Machine-learned estimates follow: all values approximate what the named method would give, and none is a calculation or measurement. Some random noise has been added.

The segregation energy (final minus initial energy as the dopant leaves the semiconductor interior for the best interface site) that surrogate r2SCAN assigns to an extra H atom between lattice sites at an interface site in the Sb/SiGe(001) stack (remark: an idealized interface) is about -0.7 eV.
The surrogate r2SCAN number for the interface segregation energy of an interface between V and Si(110) containing an extra Ru atom between lattice sites (remark: an idealized interface) is -2.8 eV.
This section concerns Ca2N on Si(111) with a substitutional P atom at the interface (remark: an idealized interface), whose segregation energy (negative when the best interface site is more stable than a site inside the semiconductor) in surrogate r2SCAN is -1.5 eV.
For the segregation energy (best interface site versus semiconductor bulk, negative values favour pile-up) for a single Ag interstitial at an interface site in the Gd/Si(001) stack (remark: an idealized interface), the surrogate r2SCAN value is about -1.99 eV.
Checked the surrogate r2SCAN segregation energy (best interface site versus semiconductor bulk, negative values favour pile-up) for substitutional Sn at the interface between V3Si (A15) and Ge(001) (remark: an idealized interface) and got about -0.4 eV.
For interstitial C at the TaCr2 (relaxed from COD 1527318)/Si(111) interface (remark: an idealized interface), surrogate r2SCAN gives the energy of segregation (dopant at the optimal interface site minus dopant in the semiconductor) as -2.5 eV.
If surrogate r2SCAN is used for PdGe on Si(111) with substitutional B at the interface (remark: an idealized interface), the resulting segregation energy (dopant energy at the best interface site minus that inside the semiconductor) is -0.9 eV.
Surrogate r2SCAN interface segregation energy (referenced to the dopant inside the semiconductor, negative if the best interface site attracts it) for Se at a site normally held by Si at the interface that SiGe(110) forms with IrGe (remark: an idealized interface): about -2.18 eV.
As for Zn on SiGe(110) with the Nb_i defect at the interface (remark: an idealized interface), the interface segregation energy (referenced to the dopant inside the semiconductor, negative if the best interface site attracts it) with surrogate r2SCAN comes out at -2.12 eV.
The entry for Te occupying one Si site sitting between the NbCr2 film and the Si(001) surface (remark: an idealized interface) records the surrogate r2SCAN dopant segregation energy (best interface site relative to the semiconductor interior, negative if the interface is preferred) as about -2.41 eV.
Surrogate r2SCAN puts the minimum segregation energy (interface minus semiconductor interior, at the most favourable site) for substitutional Ge placed at the Er-on-Si(110) interface (remark: an idealized interface) at 0.1 eV.
If you need the segregation energy (negative when the best interface site is more stable than a site inside the semiconductor) for Ga substituting for Si at the interface of Li on Si(111) (remark: an idealized interface), surrogate r2SCAN gives -0.7 eV.
Modelling interstitial Zr at the junction of WNi4 (relaxed from COD 1523560) and Si(110) (remark: an idealized interface) with surrogate r2SCAN, one finds that the interfacial segregation energy (energy at the preferred interface site, taking the semiconductor interior as zero) is -3.9 eV.
The segregation energy (dopant energy at the best interface site minus that inside the semiconductor) for an interstitial Ti atom at the Si(111) face beneath a layer of Ir2Si (remark: an idealized interface), according to surrogate r2SCAN, is about -3.3 eV.
